Surrogate-model predictions

- polar orthorhombic HfO2, complex of aluminum substituting for hafnium and a Fe_i interstitial: ML-HSE06 defect-pair binding energy for Al_Hf(-1) + Fe_i(0) → Al_Hf–Fe_i(-1) 0.5 eV